# Values estimated by a neural network (not simulated directly)

Formula	Space group	Theory	P(E$_F$) [%]
Ti16Mn3Co3Cu2	P4/mmm	ML-r²SCAN	-12
Zr-Co-V compound Zr$_8$Co$_3$V	C222, orthorhombic	ML-r²SCAN	-4